Values estimated by a neural network for real and hypothetical materials

ML-r²SCAN gives crystalline Nb₃Ti deposited on a-HfO₂ (remark: a learned potential made the glass) a unrelaxed work of separation of 3.32 J/m². ML-r²SCAN gives Ru₈Ta₅Zr₁₅ [Cm] a resistivity at 300 K of 80 μΩ cm.